Provenance: each value below was estimated by a machine-learned model emulating the named method, and none was calculated or measured. Some random noise has been added.

In ML-predicted HSE, the association energy (isolated defects minus complex) for neutral defects associated with a defect pair of H in an interstitial position and N on the Te site in ZnTe (zinc telluride) is about 3.2 eV.
[ML-predicted HSE] The association energy for neutral defects (energy cost of separating the pair) for a F interstitial neighboring a Nb interstitial (F$_\text{i}$–Nb$_\text{i}$) in 2H-WSe$_{2}$ is 1.92 eV.
System: a defect pair of a Na-for-Sc substitution and a Mn-for-Sc substitution in cubic Sc2O3 (No. 206); functional: ML-predicted HSE; binding energy (positive if they attract) (between neutral defects): about 1.55 eV.
The value we adopt for the ML-predicted HSE association energy for neutral defects (isolated defects minus complex) of Mg on Ga's site next to interstitial S in zinc-blende GaP (F-43m) is 1.1 eV.
The table lists the ML-predicted HSE complex binding energy (sum of the two neutral formation energies minus that of the neutral pair) for a single Cl adatom with Br at a site normally held by S as its nearest neighbour in single-layer MoS2 as 2.1 eV.
Within the ML-predicted HSE approximation, the association energy (energy released on pairing) for neutral pair from neutral constituents for a substitutional Ba impurity at the Sn site paired with an Au interstitial (Ba(Sn)–Auᵢ) in rutile O₂Sn takes the value about 2.66 eV.
The ML-predicted HSE number for the pairing energy (neutral defects, energy released on pairing) of Br on As's site next to Zr on Ga's site in zinc-blende GaAs (F-43m) is 0.5 eV.
For a H–Mn defect pair ($\mathrm{H_{i}}$–$\mathrm{Mn_{i}}$) in AlN, the ML-predicted HSE binding energy (positive if they attract) (between neutral defects) is about 1.2 eV.
Within the ML-predicted HSE approximation, the binding energy of the complex for neutral defects (energy released on pairing) for the complex formed by an O-site vacancy and Si-site Be in ZrSiO₄ (#141) takes the value 6.2 eV.
For Ag on Si's site next to interstitial O in α-quartz SiO2 (P3221), the association energy (neutral defects, energy cost of separating the pair) expected from ML-predicted HSE is 2.13 eV.
For Zr on C's site next to interstitial Na in C (Fd-3m), the ML-predicted HSE binding energy (positive if they attract) (between neutral defects) is 2.8 eV.
Our ML-predicted HSE estimate of the binding energy (positive if they attract) (between neutral defects) for Na on Si's site next to interstitial H in HfSiO4 (I41/amd) is 6.3 eV.
